Surrogate-model predictions

We ran ML-estimated r2SCAN+rVV10 on Rh(111) on Y-ended YB2(0001) (aluminium diboride structure) (remark: this method has passed no lab check, and failed one on pairs that react) and found that its work of separation is 4.29 J/m^2. We ran ML-estimated r2SCAN+rVV10 on the CoPt(101) (P4/mmm)/W(110) (Im-3m) interface and found that its work of separation is 5.06 J/m^2. When the La2O2Te(103) (I4/mmm)/HfS3(001) (P2_1/m) interface is calculated with ML-estimated r2SCAN+rVV10, the work of separation is 0.47 J/m^2. We ran ML-estimated r2SCAN+rVV10 on the SrMg2As2(0001) (P-3m1)/KTbS2(10-11) (R-3m) interface and found that its work of separation is 0.56 J/m^2. We ran ML-estimated r2SCAN+rVV10 on Fm-3m Rh(110) on Fm-3m ZrC(100) and found that its work of separation is 3.34 J/m^2. We ran ML-estimated r2SCAN+rVV10 on R-3m Ti5Al2C3(0001) on Immm V3B4(001) and found that its work of separation is 4.34 J/m^2. We ran ML-estimated r2SCAN+rVV10 on the Pt2Si3(0001) (P6_3/mmc)/BiNbO4(110) (Pnna) interface (remark: this method failed a lab check: work of separation) and found that its work of separation is 1.6 J/m^2. When the ZrSiSe(001) (P4/nmm)/InSe(0001) (P6_3/mmc) interface is calculated with ML-estimated r2SCAN+rVV10 (remark: this method failed a lab check: work of separation), the work of separation is 0.25 J/m^2. When Im-3m Li(100) on Pm-3m HfRu(100) is calculated with ML-estimated r2SCAN+rVV10, the work of separation is 2.63 J/m^2. We ran ML-estimated r2SCAN+rVV10 on P4/nmm AcOBr(001) on R-3m Ca2PI(10-14) and found that its work of separation is 0.54 J/m^2. We ran ML-estimated r2SCAN+rVV10 on the BaNbO3(100) (Pm-3m)/SrPd2(100) (Fd-3m) interface and found that its work of separation is 1.84 J/m^2. When Fm-3m NiO(100) on Pnma AlO2H(100) is calculated with ML-estimated r2SCAN+rVV10, the work of separation is 0.87 J/m^2. When the Nb3Sn(111) (Pm-3n)/Ti5Si3(0001) (P6_3/mcm) interface is calculated with ML-estimated r2SCAN+rVV10, the work of separation is 4.18 J/m^2. When the HfN(100) (Fm-3m)/ThTe(100) (Pm-3m) interface is calculated with ML-estimated r2SCAN+rVV10, the work of separation is 2.43 J/m^2. When the HfH2(101) (I4/mmm)/CaSnO3(010) (Pnma) interface is calculated with ML-estimated r2SCAN+rVV10 (remark: this method failed a lab check: work of separation), the work of separation is 2.42 J/m^2. We ran ML-estimated r2SCAN+rVV10 on the PtAl(111) (P2_13)/InN(0001)A (P6_3mc) interface (remark: this method failed a lab check: work of separation) and found that its work of separation is 3.6 J/m^2. We ran ML-estimated r2SCAN+rVV10 on Imm2 Cu2SnTe3(010) on Pm-3m SmRh(111) and found that its work of separation is 2.11 J/m^2. We ran ML-estimated r2SCAN+rVV10 on F-43m GaN(110) on P212121 As2O5(110) and found that its work of separation is 1.2 J/m^2. When P4/mbm YB4(100) on P4/nmm BiOI(001) is calculated with ML-estimated r2SCAN+rVV10 (remark: this method failed a lab check: work of separation), the work of separation is 0.52 J/m^2. We ran ML-estimated r2SCAN+rVV10 on the Mo3Ga(111) (Pm-3n)/GaS(0001) (P6_3/mmc) interface (remark: this method failed a lab check: work of separation) and found that its work of separation is 1.24 J/m^2. We ran ML-estimated r2SCAN+rVV10 on Ba(110) on top of N-terminated Ta2N(0001) (remark: this method has passed no lab check, and failed one on pairs that react) and found that its work of separation is 2.18 J/m^2. We ran ML-estimated r2SCAN+rVV10 on the PrMg(100) (Pm-3m)/HfN(100) (Fm-3m) interface and found that its work of separation is 1.73 J/m^2. When the YbPd(110) (Pm-3m)/In(001) (I4/mmm) interface is calculated with ML-estimated r2SCAN+rVV10, the work of separation is 1.93 J/m^2. When the Ta2Ni(101) (I4/mcm)/Ti2AlN(0001) (P6_3/mmc) interface is calculated with ML-estimated r2SCAN+rVV10, the work of separation is 4.66 J/m^2.